## amorphous As44Ge32Te24
ML-r2SCAN with HSE06's shift results
remark: a learned potential made the glass; this method failed a lab check
estimated Tauc band gap: 0.5 eV

## amorphous Sb45S33Ge18Se4
ML-r2SCAN with HSE06's shift results
remark: a learned potential made the glass; this method failed a lab check
estimated Tauc band gap: 0.5 eV